1. amorphous SnAsSe (atomic ratio Sn:As:Se = 18:9:73): ML-r2SCAN+rVV10 (remark: a learned potential made the glass) ρ 4.65 g/cm^3